Neural-network predictions for materials that may not exist.

| crystal | space group | system | functional | remark | result |
|---|---|---|---|---|---|
| Nb$_{3}$TeI$_{7}$ | P6$_{3}$mc, hexagonal | - | ML-HSE06 | - | predicted VBM–CBM gap 1.25 eV |
| In$_{0.87}$Te$_{0.13}$O$_{1.565}$ glass | - | - | ML-r²SCAN | a learned potential made the glass | static k value 16.7 |
| monocalcium gallate | P4/mmm, tetragonal | $\mathrm{V_{O}}$ defect | ML-DD-RSH-CAM | further charges may be stable | trap level E$_{t}$ − E$_{v}$ (0/−1) 5.72 eV |
| VTeP$_{2}$ | P2/m, monoclinic | - | ML-r2SCAN+rVV10 | - | bare plasma frequency ω$_{pl}$ 2.84 eV |
| SnTe3C2O4F8 | P63/mmc | (10-12) surface, from the bulk band edges | ML-HSE06 | - | ionisation energy 7.59 eV |
| CrIrTe4 | P2/m | - | ML-r2SCAN+rVV10 | - | B$_{0}$ 48.4 GPa |
| Al0.5625Ga0.4375As/In0.3125Al0.6875As0.1875P0.8125 on InP(110) | - | - | ML-HSE06 + spin-orbit coupling | this method failed a lab check | conduction band offset of In$_{0.3125}$Al$_{0.6875}$As$_{0.1875}$P$_{0.8125}$ with respect to Al$_{0.5625}$Ga$_{0.4375}$As -0.02 eV |
| Rb$_{3}$BSe$_{2}$S | P2$_{1}$/m, monoclinic | - | ML-r2SCAN+rVV10 | - | B$_{0}$ 17.3 GPa |